ML-r2SCAN gives a neutral Cu vacancy in CuHf6O13 [P-1] (Cu-rich) an E_form of 3.11 eV. ML-r2SCAN+rVV10 predicts that a neutral Ba-site vacancy in BaAgNbS₄ [P2₁/m] (Ba-rich) has an E_form of 7.37 eV. ML-r2SCAN+rVV10 predicts that Na(110) on Sr-ended SrHfO3(010) (orthorhombic perovskite structure) (remark: this method failed a lab check) has an ideal work of separation of 0.52 J/m². ML-r2SCAN predicts that ZrTa2Si [P-3m1] has a bulk modulus K of 168 GPa.